Estimates, from a fitted model

# ML-estimated mean atomic volume [Å³]; ML-estimated Debye characteristic temperature [K]; ML-estimated formation enthalpy per atom [eV/atom]; ML-estimated Young modulus [GPa]
Si6H9IBrNO = 17.09 213 -0.36 15.7
YNi4 = 13.91 375 -0.36 173
Ni2HoGe = 15.42 315 -0.68 132
Sn2AsI5 = 37.1 121 -0.40 22.8
P21/m RbAlI2F8 = 17.47 213 -2.40 36.2
Zn13S9 = 18.95 314 -0.70 84
H5RhO2F4 = 9.08 358 -1.44 46.0
Mo2FeLiO6 = 10.77 460 -2.00 145